1. Fm-3m Ag(100)/Pbcn CaB2O4(001) stack: ML-r²SCAN+rVV10 (remark: this method failed a lab check) work of separation 0.50 J/m2
2. R-3m LiPb(10-11) on R-3m NaLuS2(0001): ML-r²SCAN+rVV10 (remark: this method failed a lab check) work of separation 0.66 J/m2
3. Fm-3m LiBr(100) on R-3m SnSb2Te4(0001), fit 2: ML-r²SCAN+rVV10 (remark: this method failed a lab check) work of separation 0.22 J/m2
4. I4/mmm In(101)/Pnma ScAlO3(100) stack: ML-r²SCAN+rVV10 (remark: this method failed a lab check) work of separation 0.66 J/m2
5. Fm-3m CaF2(111)/Pnma GeSe(001) stack: ML-r²SCAN+rVV10 (remark: this method failed a lab check) work of separation 0.24 J/m2
6. I4/mmm TaNi2(110)/R-3c Zr3O(0001) stack: ML-r²SCAN+rVV10 (remark: this method failed a lab check) work of separation 4.63 J/m2
7. P63/mmc Be(0001)/I-42d CuGaS2(110) stack: ML-r²SCAN+rVV10 (remark: this method failed a lab check) work of separation 1.00 J/m2
8. Pmc21 AlInN2(010) [wurtzite (10-10)]/P-6m2 InSe(0001) stack: ML-r²SCAN+rVV10 (remark: this method failed a lab check) work of separation 0.43 J/m2
9. R-3m LiPb(11-20)/R3m GeTe(11-20) stack, lattice match 2: ML-r²SCAN+rVV10 (remark: this method failed a lab check) work of separation 0.76 J/m2
10. Pnma TiSi(001)/P63/mmc WSe2(0001) stack: ML-r²SCAN+rVV10 (remark: this method failed a lab check) work of separation 0.55 J/m2
11. P63/mmc TlInS2(10-12) on Cmc21 Bi2GeO5(100): ML-r²SCAN+rVV10 (remark: this method failed a lab check) work of separation 0.75 J/m2
12. Cmcm ZrSi2(010) on P63/mcm Y5Ge3(0001): ML-r²SCAN+rVV10 (remark: this method failed a lab check) work of separation 3.33 J/m2
13. Pm-3m NiAl(110) on P63mc CuI(10-10): ML-r²SCAN+rVV10 (remark: this method failed a lab check) work of separation 0.81 J/m2
14. P-3m1 TiSe2(0001)/Fm-3m Li2Se(111) stack, lattice match 2: ML-r²SCAN+rVV10 (remark: this method failed a lab check) work of separation 0.31 J/m2
15. I-42d ZnSnP2(110)/Ia-3 Tm2O3(110) stack: ML-r²SCAN+rVV10 (remark: this method failed a lab check) work of separation 1.11 J/m2
16. P-3m1 Rb2PtC2(10-10)/C2/c Ba2ZnO3(001) stack: ML-r²SCAN+rVV10 (remark: this method failed a lab check) work of separation 0.46 J/m2